ML-hybrid DFT (HSE06) gives Cs2(Sb2H6)F8·2H2O (P-1) an estimated E_gap of 5.03 eV.